# Surrogate-model predictions for possibly hypothetical materials (not calculations)

ML-r2SCAN run on rhombohedral Ag3TaTeSe3 (R3m, #160) finished: low-frequency dielectric constant = 5.71
ML-HSE06 + SOC run on In0.1875Ga0.8125As0.25Sb0.75–Cd0.375Mg0.625S0.625Se0.125Te0.25 heterointerface, (001) orientation, at the in-plane lattice constant of InP (remark: this method failed a lab check) finished: CBO (Cd0.375Mg0.625S0.625Se0.125Te0.25 − In0.1875Ga0.8125As0.25Sb0.75) = 0.12 eV